Calculated results with some random noise added

We ran approximate HSE06 on Sn on In's site next to Zr on In's site in bixbyite In2O3 (Ia-3) and found that its binding energy (positive if they attract) (between neutral defects) is 0.23 eV.
We ran approximate r2SCAN on migration of the Mo interstitial in calcium fluoride (Fm-3m, #225) (fluorite-type, q=+2) (remark: r2SCAN's barrier changed by -0.50 eV from the smaller supercell to the larger, so it may not be converged in the cell's size; The program warned of excitonic_instability at the lowest form or on the highest hop, so an electronic state may not be the lowest; At the highest saddle the closed shell isn't the lowest electronic state; If the spin changes on the way, to 2 unpaired electrons, the barrier in r2SCAN in the smaller cell could be as low as 3.77 eV; If the spin changes on the way, to 4 unpaired electrons, the barrier in r2SCAN could be as low as 2.74 eV; If the spin changes on the way, to 4 unpaired electrons, the barrier in HSE06 could be as low as 2.74 eV) and found that its migration barrier (in all three dimensions) is 4.18 eV.